Machine-learning estimates, not calculations

diamond cubic silicon, defect pair of the Co interstitial and the F interstitial by estimated HSE06 hybrid DFT => pairing energy (neutral defects, positive means attraction) 1.57 eV
4H-SiC (P63mc), Pt on Si's site next to interstitial Na by ML-HSE06 hybrid DFT => pairing energy ((Pt_Si-Na_i)^• formed from Pt_Si^× + Na_i^•, positive means attraction) 0.38 eV
monoclinic hafnium oxide, defect pair of Cu incorporated on the Hf sublattice and F incorporated on the O sublattice by ML-estimated HSE06 hybrid DFT (remark: shallow levels aren't counted) => double acceptor level (-2/-1) above Ev 2.86 eV